MgBe₄Si₆TeSe₁₃ in P-1
functional: ML-r²SCAN+rVV10
electron band mass: 0.70 m_e

ordered Hf₄Sc₀.₅In₀.₅N₅ in I4/m
functional: ML-DFT-PBEsol
ρ(300 K): 23.3 micro-ohm cm

AlSe₂Sc in Pm
functional: ML-r²SCAN+rVV10
E_f: -1.39 eV atom⁻¹

Sc3InN2 in P63/mmc
functional: ML-r²SCAN+rVV10
modulus of elasticity in shear: 96 GPa